A machine-learned model estimated all of the following values to approximate the stated functional; they are not calculations or measurements. Some random noise has been added.

ML-estimated HSE06 | the S_Si substitutional defect as a nearest neighbour of Mn on the Ge sublattice in SiGe (F-43m) | association energy (energy released on pairing, with all species neutral) | 2.3 eV
For reference, the ML-estimated HSE06 binding energy (energy released when two neutral defects form a neutral pair) for a complex of the Zr interstitial and the Ti_i defect at nearest-neighbour separation in Ge is 1.6 eV.
The predicted segregation energy (minimum dopant energy over interface sites minus its energy within the semiconductor) for C at an interstitial site at the interface of Na on Si(001) (remark: an idealized interface), using ML-estimated r2SCAN, is about -1.9 eV.
Based on ML-estimated r2SCAN, the best-site segregation energy (interface minus semiconductor interior) for the Sb/Ge(110) interface with S substituting for Ge (remark: an idealized interface) is estimated at -1.78 eV.
In this work, the relaxed film-substrate work of separation for Ru(0001) on Ti-ended tetragonal perovskite-type PbTiO3(100) with Cr at a dose of 2.3e14 cm^-2 trapped beneath the film (remark: not checked against measurements) at the ML-estimated r2SCAN level is about 1.6 J/m2.
Entry for Nb(110) in contact with fluorite-type CaF2(111) across an interface containing 9.4e14 N atoms per square centimetre (remark: this method failed a lab check: a work of adhesion's change between two substrates): ML-estimated r2SCAN+rVV10 work of separation (relaxed, with the impurity staying on whichever surface gives the lower energy) = about 0.7 J/m2.
If ML-estimated r2SCAN is used for the Zn_Si substitutional defect in the interfacial region of V3Si/SiGe(110) (remark: an idealized interface), the resulting best-site segregation energy is -0.86 eV.
The value we adopt for the ML-estimated r2SCAN dopant segregation energy (best interface site relative to the semiconductor interior, negative if the interface is preferred) of Mg substituting for Si at the interface between amorphous Nb2O5 and Si(001) (remark: an idealized interface; a learned potential made the glass) is -2.8 eV.
With the ML-estimated r2SCAN+rVV10 functional, the work of separation for Au(111) bonded to Sr-ended cubic perovskite-type SrVO3(001) with Zr at a coverage of 1/4 ML in between (remark: this method has passed no lab check, and failed one on pairs that react) works out to 1.34 J/m².
In the case of the nearest-neighbour configuration of a single Ru atom replacing Zn and Te occupying one Se site in zinc-blende ZnSe, the binding energy (drop in energy from two distant neutral defects to one neutral pair) from ML-estimated HSE06 is about 0.77 eV.
The ML-estimated HSE06 value of the defect-pair binding energy for the nearest-neighbour pair of interstitial W and an interstitial B atom in BN (P63/mmc) (remark: all defects neutral) is about 2.8 eV.
With ML-estimated r2SCAN+rVV10, the work of separation (relaxed separated slabs minus the joined interface, per unit area, with the impurity on its preferred side) for TiN(001) on CoSi(001) (FeSi structure) with H at 1/2 monolayer coverage between them (remark: this method has passed no lab check, and failed one on pairs that react) is about 1.0 J/m².
In the ML-estimated HSE06 description of an extra Mn atom between lattice sites and the Al interstitial in adjacent positions in the silicon lattice, the binding energy (energy released when two neutral defects form a neutral pair) is 1.12 eV.
Going by ML-estimated r2SCAN, the segregation energy (dopant energy at the best interface site minus that inside the semiconductor) for the B-on-Si substitution at the interface that SiGe(001) forms with Mo (bcc) (remark: an idealized interface) should be -1.3 eV.
ML-estimated r2SCAN+rVV10 puts the relaxed work of separation (impurity left on the energetically preferred surface) for Nb(110) bonded to MgTiO3(10-14) (ilmenite structure) with 1.1e15 atoms/cm² of H in between (remark: this method failed a lab check: a work of adhesion's change between two substrates) at 1.3 J/m².
Using ML-estimated r2SCAN, we find that the best-site segregation energy for B at an interstitial site sitting between the Ir (fcc) film and the Si(111) surface (remark: an idealized interface) is -3.37 eV.
For the binding energy of a monovacancy with Hf on a host lattice site as its nearest neighbour in Si (Fd-3m) (remark: all defects neutral), ML-estimated HSE06 yields 3.1 eV.
Property: defect-pair binding energy; system: the 1NN complex of one Pd atom in place of a host B atom with the Cl interstitial in bulk hexagonal BN (remark: all defects neutral); ML-estimated HSE06 value: 2.1 eV.
